- TiSb2 on a ZnO(000-1) substrate: ML-r²SCAN with HSE06 band edges (remark: this method failed a lab check) electron barrier 0.24 eV
- GeO [I-4m2, #119], (112)-oriented surface: ML-r²SCAN+U ionization energy 5.23 eV
- crystalline RuTc on amorphous HfSiO4: ML-r2SCAN meta-GGA (remark: a learned potential made the glass) unrelaxed work of separation 1.17 J/m²
- Ba3CuIr2O9 [P63/mmc, #194], (0001)-oriented surface: ML-RPBE adsorption energy of C by RPBE 3.63 eV
- BaNi4As3 [P4/mmm], (001) surface: ML-RPBE adsorption energy of C by RPBE 3.79 eV
- Bi(0001)–La2O3(0001) interface: ML-r²SCAN+rVV10 with HSE06 band edges electron barrier 2.83 eV
- amorphous SiO2/HfO2 with an oxide layer of 50% B and 50% Ca: ML-r2SCAN meta-GGA (remark: a learned potential made the glass; this method failed a lab check; the HfO2 is largely crystalline) threshold shift -0.605 V
- K2SnCl6 [P4/mnc]: ML-r²SCAN+rVV10 mean electron mass 0.69 m_e
- Ti3GeO8 [C222, #21], oxygen-site fluorine, optimal growth conditions for forming the defect: ML-r²SCAN with HSE06 band edges (remark: further charges may be stable) formation energy with Fermi level in mid gap -1.07 eV
- Pnma NiSi(111) on F-43m BAs(110): ML-r²SCAN+rVV10 with HSE06 band edges (remark: this method failed a lab check) electron barrier 1.46 eV
- SrPd6O [P4/mmm], (100) surface: ML-RPBE adsorption energy of O by RPBE 0.95 eV
- CaSi2S5 [I-42d, #122]: ML-r2SCAN meta-GGA mean lattice thermal conductivity with one isotope of each element at 300 K by the Boltzmann equation in r2SCAN 0.81 W/(m K)
- SrV2O6 [P-1, #2], (010)-oriented surface: ML-r²SCAN+U+rVV10 ionization energy 7.40 eV
- Ga7IrRh2 [Imm2]: ML-r2SCAN meta-GGA phonon-limited resistivity at 300 K 39.2 μΩ cm
- KTaO3/SrHfO3 heterojunction on SrTiO3(001): an ML model of a dielectric-dependent hybrid+SOC (remark: this method failed a lab check) hole barrier from the first layer into the second 0.08 eV
- ZnInAsSe [P-1, #2]: ML-r²SCAN+rVV10 (remark: without LO-TO splitting) top optical phonon 242 cm-1
- TaN2 [Pcca]: ML-r2SCAN meta-GGA bulk modulus 296 GPa
- BeTe [F-43m], interstitial Be, in the growth that favours it most: ML-r²SCAN with HSE06 band edges (remark: further charges may be stable) formation energy with Fermi level in mid gap 3.60 eV
- a-In0.6Y0.4O1.5 on top of GaN: ML-r²SCAN with hybrid band edges (remark: a learned potential made the glass; this method failed a lab check) electron barrier -0.84 eV
- CuGaAl2 [P4/mmm, #123]: ML-r2SCAN meta-GGA estimated band gap 0.00 eV
- Cd0.9375Mg0.0625S/GaAs0.375P0.625 on GaP(110): ML-HSE06+SOC (remark: this method failed a lab check) electron barrier from the first layer into the second 0.86 eV
- Fr2RbZrOF5 [I4mm, #107]: ML-r2SCAN meta-GGA hole mass 4.9 m_e
- amorphous germanium-silicon-tellurium (26 at.% Ge, 31 at.% Si and 43 at.% Te): ML-r²SCAN+D3 (remark: a learned potential made the glass) estimated gap without tail states 1.15 eV
- Au2TeS [Cm], (011) surface: an ML model of the study of adsorption in HSE06 (starting from r²SCAN's structures) adsorption energy of O by HSE06 2.11 eV
- DyCuAs2 [P4/nmm, #129], (001)-oriented surface: ML-r2SCAN meta-GGA work function 5.10 eV
- BiAlO3/LaAl0.75Sc0.25O3 heterojunction on KTaO3(001): an ML model of a dielectric-dependent hybrid+SOC (remark: this method failed a lab check) electron barrier from the first layer into the second 2.57 eV
- LaPt5 [P6/mmm, #191]: ML-r2SCAN meta-GGA shear modulus 77 GPa
- amorphous Ti80Sr16Ta4 oxide: ML-r²SCAN with HSE06's shift (remark: a learned potential made the glass; this method failed a lab check) estimated Tauc gap 4.15 eV
- CsNbO2 [P63/mmc]: ML-r2SCAN meta-GGA hole mass 0.54 m_e
- AuCuAl2Te4 [I-42m, #121], aluminum-site vacancy, optimal growth conditions for forming the defect: ML-r²SCAN+rVV10 with HSE06 band edges (remark: further charges may be stable) formation energy with Fermi level in mid gap 0.73 eV
- LiScS2 [P43212, #96]: ML-HSE06 with spin-orbit coupling estimated band gap 2.55 eV
- Ni2CrV3(PO4)6 [P1, #1]: ML-r²SCAN+U mean electron mass 24.8 m_e